# Approximate values from a learned model for possibly hypothetical materials (not calculations)

Ba2SrCu2ZnO6 (space group P4/mmm), at 300 K by ML-r2SCAN -> CV per unit volume 2.3 MJ/(m³ K)
Fe3O7Os (space group P1), at 300 kelvin by ML-r2SCAN+U -> CV per unit volume 3.0 MJ/(m³ K)